Neural-network predictions for materials that may not exist (not simulated directly):

formula	theory	remark	density [g cm⁻³]
a-(Ta2O5)0.405(Y2O3)0.248(SiO2)0.347	ML-r2SCAN+rVV10	a learned potential made the glass	6.14